Machine-learning estimates, not calculations

Formula	Theory	Remark	Work of separation per unit area [J/m2]
ruthenium(10-10) (P6_3/mmc)/beryllium selenide (110) (F-43m)	ML-predicted r2SCAN+rVV10	this method failed a lab check: work of separation	1.77
Pd13Te3(111) (Fd-3m)/gold(111) (Fm-3m)	ML-predicted r2SCAN+rVV10	-	2.5
CoSn(0001) (P6/mmm)/zirconium monosilicide (010) (Cmcm)	ML-predicted r2SCAN+rVV10	-	3.66
cobalt aluminide (100) (Pm-3m)/Ti3AlC(110) (Pm-3m)	ML-predicted r2SCAN+rVV10	-	6.2
TbZn(111) (Pm-3m)/silicon carbide (110) (F-43m)	ML-predicted r2SCAN+rVV10	this method failed a lab check: work of separation	3.17
TaMoN(001) (P4/nmm)/ruthenium aluminide (100) (Pm-3m)	ML-predicted r2SCAN+rVV10	-	4.89
aluminum nitride (0001)A (P6_3mc)/magnesium iodide (0001) (P-3m1)	ML-predicted r2SCAN+rVV10	-	0.27
Ba3SnO(100) (Pm-3m)/calcium cyanamide (01-12) (R-3m)	ML-predicted r2SCAN+rVV10	this method failed a lab check: work of separation	0.9